{"formula": "Ca3La3Zn6Ge4Pd5", "sg": "Cmcm, orthorhombic", "xc": "ML-r2SCAN meta-GGA", "absorption of a small sphere in water (400 to 700 nm) [μm²/μm³]": 19}